| crystal | system | theory | heat of solution from its element [eV] |
|---|---|---|---|
| bcc Ta | dilute Ga impurity | ML-r²SCAN | -0.40 |